Estimates, from a fitted model

ML-estimated formation enthalpy [eV/at.]
Zr₃SnSe₈ is -1.2
Ni₃Te is -0.17
CeBiSBr₄ is -1.5
AgH2BrO (Cmcm) is -0.75
K3CN13 is 0.14
NaNbP₂ is -0.66
KIBr₂ is -1.1
NaIn₃ is -0.19
CuNb is 0.01
B₃H (Cmc2₁) is -0.08
Sr₀.₃Ba₀.₇ZrO₃ is -3.7
ErI₄ is -1.3
MgSi2 is -0.03
Y1.94Nb2.06O6.91 is -3.4
Gd₂Ga is -0.54
NaErF₄ (sodium erbium fluoride) is -4.0
MoIr4 is -0.21
Na2Sb is -0.48
YMn2As7O23 is -1.7
Pb₇I₂F₁₂ is -2.1
K₂NaLuCl₆ is -2.4
Na6Si2Ge3F26 is -3.1
RbCuSe₂ is -0.67
Rb₂WI₆ is -0.9
Mn₂.₉₆Pb₀.₀₄Fe₅O₁₂ is -1.8
PrSi3 (Pm-3m) is -0.46
Na₆Nd₃TaS₃O₁₆ is -2.5
NaLuF4 is -4.0
Ag₁.₉₉Se₀.₀₄Te₀.₉₆ is -0.12
Mg₀.₉₄Cu₀.₀₆O (Fm3̄m) is -3.0
Cs₄Sn₅Cl₂₄ is -1.5
CsBrO₂F₂ is -1.2